Learned estimates of DFT results for real and hypothetical materials (not calculations)

ML-r2SCAN+rVV10 run on amorphous lithium tantalum oxynitride (Li0.52Ta0.48O1.062N0.265) (remark: a learned potential made the glass) finished: formation energy = -2.47 eV per atom
ML-r2SCAN+rVV10 run on amorphous zirconium hafnium oxynitride (Zr0.61Hf0.39O1.333N0.444) (remark: a learned potential made the glass) finished: formation energy = -3.15 eV per atom
ML-r2SCAN+rVV10 run on amorphous P56La44 oxide (remark: a learned potential made the glass) finished: formation energy = -3.09 eV per atom
ML-r2SCAN+rVV10 run on a-Ge0.74Ti0.11Pb0.09La0.06O1.88 (remark: a learned potential made the glass) finished: formation energy = -1.99 eV per atom
ML-r2SCAN+rVV10 run on amorphous C59H41 at 1.737 g/cm³ (remark: a learned potential made the glass) finished: formation energy = 0.15 eV per atom
ML-r2SCAN+rVV10 run on a-Sn0.47Ge0.28Ga0.25O1.88 (remark: a learned potential made the glass) finished: formation energy = -1.77 eV per atom
ML-r2SCAN+rVV10 run on a-Te0.72Mg0.28 (remark: a learned potential made the glass) finished: formation energy = -0.39 eV per atom
ML-r2SCAN+rVV10 run on a-Zn0.57Te0.3As0.13 (remark: a learned potential made the glass) finished: formation energy = -0.26 eV per atom
ML-r2SCAN+rVV10 run on amorphous Ge37S47Se16 (remark: a learned potential made the glass) finished: formation energy = -0.25 eV per atom
ML-r2SCAN+rVV10 run on a-In0.75Sn0.19Mg0.04Bi0.02O1.57 (remark: a learned potential made the glass) finished: formation energy = -1.81 eV per atom
ML-r2SCAN run on Cu0.56Co0.19Si0.13W0.12 metallic glass (remark: a learned potential made the glass) finished: formation energy = 0.11 eV per atom
ML-r2SCAN run on W0.66Si0.13Ti0.13Zr0.08 metallic glass (remark: a learned potential made the glass) finished: formation energy = 0.14 eV per atom
ML-r2SCAN+rVV10 run on a-Al0.68Zr0.17Ba0.15O1.51 (remark: a learned potential made the glass) finished: formation energy = -3.32 eV per atom
ML-r2SCAN+rVV10 run on a-Se0.72Te0.19Si0.09 (remark: a learned potential made the glass) finished: formation energy = -0.03 eV per atom
ML-r2SCAN run on a-B0.6N0.29P0.11 (remark: a learned potential made the glass) finished: formation energy = -0.56 eV per atom
ML-r2SCAN run on Al0.83P0.17 metallic glass (remark: a learned potential made the glass) finished: formation energy = -0.09 eV per atom